Surrogate-model predictions (not simulated directly).

According to ML-DFT-r2SCAN, Mg₂SbP (space group P6₃/mmc, No. 194) has a bulk resistivity at room temperature of 32.5 μΩ·cm.

According to ML-DFT-PBEsol, Os₃VAs₈ (space group P6₃/mmc, No. 194) has a bulk resistivity at room temperature of 98 μΩ·cm.

According to ML-DFT-r2SCAN, Al₄Cu₂NiNa (space group P4/mmm, No. 123) has a bulk resistivity at room temperature of 7.6 μΩ·cm.

At the ML-DFT-r2SCAN level, Zr₅B₃ (space group Cmcm, No. 63) shows a bulk resistivity at room temperature of 78 μΩ·cm.

According to ML-DFT-r2SCAN, Pt₃Y₂Si₂ (space group Pbam, No. 55) has a bulk resistivity at room temperature of 60 μΩ·cm.

According to ML-DFT-PBEsol, Al₈Sc₄Y (space group I4/mmm, No. 139) has a bulk resistivity at room temperature of 25.5 μΩ·cm.

According to ML-DFT-r2SCAN, GaBa (space group Cmcm, No. 63) has a bulk resistivity at room temperature of 90 μΩ·cm.

According to ML-DFT-r2SCAN, Au₆In₄Sc₄Dy₃ (space group Immm, No. 71) has a bulk resistivity at room temperature of 73 μΩ·cm.

At the ML-DFT-r2SCAN level, AlZn₂Cu (space group Pmm2, No. 25) shows a bulk resistivity at room temperature of 6.8 μΩ·cm.

According to ML-DFT-r2SCAN, RhCaSi (space group P2₁/c, No. 14) has a bulk resistivity at room temperature of 73 μΩ·cm.

According to ML-PBEsol with spin–orbit coupling, BaSr3Ga36Pd12 (space group C2/m) has a bulk resistivity at room temperature of 39.2 μΩ·cm.

According to ML-DFT-r2SCAN, CuPd₂Ca₄ (space group Cm, No. 8) has a bulk resistivity at room temperature of 17.7 μΩ·cm.

According to ML-DFT-r2SCAN, AuCo₁₂Ti₁₂Zr₅ (space group Immm, No. 71) has a bulk resistivity at room temperature of 69 μΩ·cm.

According to ML-DFT-r2SCAN, Ni2CuSn4 (space group R-3m) has a bulk resistivity at room temperature of 7.9 μΩ·cm.

According to ML-PBEsol with spin–orbit coupling, Zr5Pb3Se (space group P63/mcm) has a bulk resistivity at room temperature of 73 μΩ·cm.

At the ML-DFT-r2SCAN level, Zn₂Pt₉Mn (space group P4/mmm, No. 123) shows a bulk resistivity at room temperature of 19.7 μΩ·cm.

According to ML-DFT-PBEsol, SnPt₂Hf₂ (space group C2/c, No. 15) has a bulk resistivity at room temperature of 74 μΩ·cm.

At the ML-DFT-r2SCAN level, BaLi₂Al₆P₃Rh (space group I4mm, No. 107) shows a bulk resistivity at room temperature of 39.8 μΩ·cm.

At the ML-DFT-r2SCAN level, ErNiAl4 (space group Cmcm) shows a bulk resistivity at room temperature of 17.8 μΩ·cm.

At the ML-DFT-PBEsol level, V4InB4 (space group Immm) shows a bulk resistivity at room temperature of 23.5 μΩ·cm.

According to ML-DFT-r2SCAN, LuNi2Al3 (space group P6/mmm) has a bulk resistivity at room temperature of 13.9 μΩ·cm.

At the ML-DFT-PBEsol level, GaZrNi₂ (space group P6₃/mmc, No. 194) shows a bulk resistivity at room temperature of 28.9 μΩ·cm.

At the ML-DFT-r2SCAN level, HfScP₂ (space group Pmmn, No. 59) shows a bulk resistivity at room temperature of 16.8 μΩ·cm.

At the ML-DFT-r2SCAN level, CeTi8H3 (space group Fm-3m) shows a bulk resistivity at room temperature of 69 μΩ·cm.